LiYSrWN<sub>4</sub> (Pna2<sub>1</sub>, No. 33) was studied in ML-DFT (r2SCAN), where its ε<sub>∞</sub> (r2SCAN) equals 5.17.

Within ML-DFT (r2SCAN), Ba5Sr4V5S18 (P2/c) is found to have an ε<sub>∞</sub> of 6.90.

Ba2Sr3CaFe2H16 (P-3m1) was studied in ML-DFT (r2SCAN), where its ε<sub>∞</sub> equals 4.20.

Ni<sub>3</sub>CoO<sub>4</sub> (Cmmm, No. 65) was studied in ML-r2SCAN+U+rVV10 and HSE06, where its ε<sub>∞</sub> equals 5.01.